Estimated by a model fitted to DFT

According to surrogate r2SCAN+rVV10, Pnma NiGe(101) on I-42d CaGeN2(110) (remark: this method failed a lab check: work of separation) has a work of interfacial separation of 2.05 J/m^2. According to surrogate r2SCAN+rVV10, a Ru<sub>2</sub>Si(100)/W<sub>2</sub>B(101) junction has a work of interfacial separation of 6.13 J/m^2. At the surrogate r2SCAN+rVV10 level, a Cu<sub>2</sub>GeTe<sub>3</sub>(010)/Ag<sub>2</sub>BaGeS<sub>4</sub>(110) junction (remark: this method failed a lab check: work of separation) shows a work of interfacial separation of 0.61 J/m^2. According to surrogate r2SCAN+rVV10, an Al(100)/Rh<sub>2</sub>P(100) junction has a work of interfacial separation of 6.05 J/m^2. According to surrogate r2SCAN+rVV10, Fm-3m TaC(100) on Fm-3m Co2FeSi(110) has a work of interfacial separation of 3.04 J/m^2. At the surrogate r2SCAN+rVV10 level, a Ni<sub>3</sub>S<sub>2</sub>(01-12)/CuInS<sub>2</sub>(110) junction (remark: this method failed a lab check: work of separation) shows a work of interfacial separation of 1.75 J/m^2. According to surrogate r2SCAN+rVV10, a PtIn<sub>2</sub>(111)/RhTe(10-10) junction has a work of interfacial separation of 1.3 J/m^2. At the surrogate r2SCAN+rVV10 level, Ni(111) on Si-terminated CoSi(111) (remark: this method has passed no lab check, and failed one on pairs that react) shows a work of separation (WoS) of 4.24 J/m^2. At the surrogate r2SCAN+rVV10 level, P4/mmm MnIr(110) on Fm-3m InTe(100) shows a work of interfacial separation of 2.12 J/m^2. According to surrogate r2SCAN+rVV10, P63/mmc Zn(0001) on Pnnm Ti2Se(110) has a work of interfacial separation of 2.34 J/m^2. According to surrogate r2SCAN+rVV10, Pm-3n Nb3Ge(100) on Cmcm HfSi2(001) has a work of interfacial separation of 3.96 J/m^2. At the surrogate r2SCAN+rVV10 level, a SrNbO<sub>3</sub>(100)/Ag(110) junction shows a work of interfacial separation of 1.59 J/m^2. According to surrogate r2SCAN+rVV10, I4/mmm TiH2(101) on Fm-3m Rh(100) has a work of interfacial separation of 4.35 J/m^2. According to surrogate r2SCAN+rVV10, a Li(100)/Pt<sub>2</sub>B(0001) junction has a work of interfacial separation of 2.9 J/m^2. At the surrogate r2SCAN+rVV10 level, a BiO<sub>2</sub>(100)/SrCu<sub>2</sub>O<sub>2</sub>(100) junction shows a work of interfacial separation of 1.25 J/m^2. According to surrogate r2SCAN+rVV10, a Sc<sub>3</sub>InN(110)/YIr<sub>2</sub>(110) junction has a work of interfacial separation of 3.6 J/m^2. According to surrogate r2SCAN+rVV10, a Ni<sub>3</sub>Si(110)/Pt<sub>2</sub>Si<sub>3</sub>(0001) junction has a work of interfacial separation of 4.47 J/m^2. At the surrogate r2SCAN+rVV10 level, a Pd<sub>7</sub>Se<sub>4</sub>(010)/PdCu<sub>3</sub>(100) junction shows a work of interfacial separation of 2.52 J/m^2. According to surrogate r2SCAN+rVV10, C2/c Cu6Sn5(110) on P63/mmc Mg(0001) has a work of interfacial separation of 1.58 J/m^2. At the surrogate r2SCAN+rVV10 level, a CuAl<sub>2</sub>(110)/Nb<sub>2</sub>O<sub>5</sub>(100) junction (remark: this method failed a lab check: work of separation) shows a work of interfacial separation of 1.36 J/m^2. At the surrogate r2SCAN+rVV10 level, a ZnCN<sub>2</sub>(100)/InGaN<sub>2</sub>(100) [wurtzite (11-20)] junction shows a work of interfacial separation of 0.65 J/m^2. According to surrogate r2SCAN+rVV10, Pm-3m FeRh(111) on Im-3m Na(110) has a work of interfacial separation of 1.73 J/m^2. According to surrogate r2SCAN+rVV10, a V(110)/NbSe<sub>3</sub>(001) junction has a work of interfacial separation of 3.41 J/m^2. At the surrogate r2SCAN+rVV10 level, an YNi<sub>2</sub>(110)/In<sub>2</sub>O<sub>3</sub>(110) junction (remark: this method failed a lab check: work of separation) shows a work of interfacial separation of 3.24 J/m^2. At the surrogate r2SCAN+rVV10 level, an YZn(110)/LaPb<sub>3</sub>(100) junction shows a work of interfacial separation of 1.88 J/m^2. According to surrogate r2SCAN+rVV10, P6/mmm MgB2(10-11) on P-4m2 CdZnTe2(100) [zincblende (110)] (remark: this method failed a lab check: work of separation) has a work of interfacial separation of 0.88 J/m^2. According to surrogate r2SCAN+rVV10, Ni(111) on CaSnO<sub>3</sub>(001) (remark: this method failed a lab check: a work of adhesion's change between two substrates) has a work of separation (WoS) of 2.12 J/m^2. According to surrogate r2SCAN+rVV10, P4/mcc NbTe4(100) on Pnma NiSi(011) has a work of interfacial separation of 0.88 J/m^2. At the surrogate r2SCAN+rVV10 level, a Nb<sub>5</sub>Si<sub>3</sub>(100)/Cs<sub>2</sub>PbCl<sub>6</sub>(100) junction (remark: this method failed a lab check: work of separation) shows a work of interfacial separation of 1.18 J/m^2. At the surrogate r2SCAN+rVV10 level, an Y<sub>3</sub>TaO<sub>7</sub>(100)/SrN<sub>2</sub>O<sub>6</sub>(110) junction shows a work of interfacial separation of 1.02 J/m^2. According to surrogate r2SCAN+rVV10, a PtGe<sub>2</sub>(010)/LaMg(110) junction has a work of interfacial separation of 2.7 J/m^2. At the surrogate r2SCAN+rVV10 level, R-3c Ni3C(01-12) on Immm Na2PtO2(011) (remark: this method failed a lab check: work of separation) shows a work of interfacial separation of 1.28 J/m^2.